Calculated results with some random noise added

## wurtzite GaN (space group P63mc, hexagonal), diffusion of interstitial W, 3+ charge state, unpaired electrons: 1
approximate DFT-r2SCAN results
migration barrier within the (0 0 1) plane: 1.3 eV

## N2OSi2 (space group Cmc21, orthorhombic), complex of N on the O site and B incorporated on the Si sublattice (N_O–B_Si)
approximate DFT-HSE06 results
E_bind for B_Si^-1 + N_O^0 -> (B_Si–N_O)^-1 (positive = bound): 0.87 eV

## zinc-blende AlAs (space group F-43m, cubic), complex of an Al monovacancy and Be incorporated on the Al sublattice (V_Al–Be_Al)
approximate DFT-HSE06 results
remark: Be_Al–v_Al can rearrange into a lower defect; v_Al can rearrange into a lower defect
E_bind for Be_Al^-1 + V_Al^-2 -> (Be_Al–V_Al)^-3 (positive = bound): -0.16 eV

## rhombohedral perovskite AlLaO3, complex of a H interstitial and Ca incorporated on the La sublattice (H_i–Ca_La)
approximate DFT-HSE06 results
E_bind for neutral defects (positive = bound): 5.59 eV

## rock-salt MgO, complex of an O monovacancy and Sc incorporated on the Mg sublattice (V_O–Sc_Mg)
approximate DFT-HSE06 results
E_bind for neutral defects (positive = bound): 0.42 eV

## 4H-CSi (space group P63mc, hexagonal), complex of a F interstitial and vanadium incorporated on the Si sublattice
approximate DFT-HSE06 results
E_bind for p-type limit, E_F = E_v (positive = bound): 0.76 eV

## zinc-blende InP, complex of Sn incorporated on the In sublattice and N incorporated on the P sublattice (Sn_In–N_P)
approximate DFT-HSE06 results
E_bind for N_P^0 + Sn_In^+1 + e⁻ -> (N_P–Sn_In)^0 (positive = bound): 0.11 eV

## beta-N4Si3, complex of Ti incorporated on the Si sublattice and P incorporated on the Si sublattice (Ti_Si–P_Si)
approximate DFT-HSE06 results
remark: some electrons of P_Si–Ti_Si(-4) may be the host's own; P_Si–Ti_Si(-4) may not be converged; some electrons of P_Si–Ti_Si(-5) may be the host's own; P_Si–Ti_Si(-5) may not be converged
(−4/−5) thermodynamic transition level above the valence band edge: 5.58 eV

## fcc Al (space group Fm-3m, cubic), Zn–vacancy pair moving on the Al sublattice
approximate DFT-r2SCAN results
barrier to long-range migration in three dimensions: 0.5 eV

## tetragonal O3SrTi (space group I4/mcm, tetragonal), strontium–oxygen divacancy (V_Sr–V_O)
approximate DFT-HSE06 results
remark: sensitive to the host's soft mode; the perfect host can distort, which the reference lacks; the host may rearrange around v_O–v_Sr(+2)
(+2/0) thermodynamic transition level above the valence band edge: 0.93 eV

## cubic AsB, complex of As on the B site and As on the B site (As_B–As_B)
approximate DFT-HSE06 results
E_bind for As_B^+1 + As_B^+2 -> (As_B–As_B)^+3 (positive = bound): -0.9 eV

## beta-Ga2O3, complex of Ge incorporated on the Ga sublattice and Fe incorporated on the Ga sublattice (Ge_Ga–Fe_Ga)
approximate DFT-HSE06 results
(+2/+1) thermodynamic transition level above the valence band edge: 0.6 eV